## hexagonal WN (0001) on rhombohedral TlSbTe2 (10-14), lattice match 3
ML-r2SCAN+rVV10 results
remark: this method failed a lab check
work of separation: 2.65 J/m²

## NbAlMg2O6 (C2/m)
ML-r2SCAN results
predicted band gap: 3.77 eV

## palladium(II) sulfide (P42/m), Li_{i} defect
ML-HSE06 results
remark: further charges may be stable
transition level above valence band (+1/0): 0.82 eV

## Cmcm Y3Ge4(001) on Cmc21 Sr2Nb2O7(010)
ML-r2SCAN+rVV10 with HSE06 band edges results
remark: this method failed a lab check
electron barrier: 0.00 eV

## NiDy2RaO5 (P-1)
ML-HSE06 results
electronic permittivity: 4.12

## Si (100) contacted by RhTe, with interfacial Sr
ML-r2SCAN results
interface energy: -0.44 J/m²

## La8As3Te4S (R-3m)
ML-r2SCAN+rVV10 results
shear modulus: 37.1 GPa

## Ge0.6875Si0.3125/Mg0.0625Zn0.9375Se, strained to Ge (001)
ML-HSE06 + SOC results
remark: this method failed a lab check
hole barrier from the first layer into the second: 1.32 eV

## AgGaCd5ZnTe4Se4 (I-42d)
ML-r2SCAN+rVV10 results
mean electron mass: 0.099 electron masses

## Sr4NTe2 (I4/mmm), neutral N vacancy, N-rich
ML-r2SCAN+rVV10 results
defect formation energy: 2.28 eV

## Fe2CoIr (P4/mmm), (110) surface
an ML model of the study of adsorption in HSE06+D4 (starting from r2SCAN's structures) results
adsorption energy of S by HSE06+D4: -2.47 eV

## Rh8Pd3 (C2/m), neutral V_{Pd} defect, Pd-rich
ML-r2SCAN results
defect formation energy: 1.51 eV

## PdMoAg2Sr3Ba5 (P2/m)
ML-r2SCAN results
bulk modulus: 15.8 GPa

## byströmite (magnesium antimonate), (1 1 0) surface, from the bulk band edges
ML-r2SCAN+U results
ionization potential: 8.53 eV

## Ni2ScBaP2 (P63/mmc)
ML-r2SCAN results
plasma frequency: 3.56 eV

## Al3O4 (P63/mmc)
ML-r2SCAN+U results
energy of formation: -3.01 eV per atom

## AsNi2Cr (1 1 2) surface (I4/mmm)
ML-r2SCAN results
work function: 4.60 eV

## Li2Ba6Pb3P12O40 (P-1)
ML-r2SCAN results
mean electron mass: 3.4 electron masses

## NaTaO3 (010) (orthorhombic perovskite structure)/Co (0001) interface
ML-r2SCAN+rVV10 with HSE06 band edges results
electron barrier: 0.40 eV

## strontium yttrate (Cmcm), Ta_{Y} defect
ML-HSE06 results
remark: further charges may be stable
transition level above valence band (0/-1): 4.78 eV

## largely disordered LaMo on amorphous ZrO2
ML-r2SCAN results
remark: a learned potential made the glass; this method failed a lab check
effective work function: 3.50 eV

## RhYS (P63/mmc)
ML-r2SCAN results
energy of formation: -1.43 eV per atom

## Cs3BP2 (C2/c)
ML-r2SCAN+rVV10 results
remark: without LO-TO splitting
top optical phonon: 1153 cm⁻¹

## PdCoO2 on GaN(000-1)
ML-r2SCAN results
interface energy: -1.70 J/m²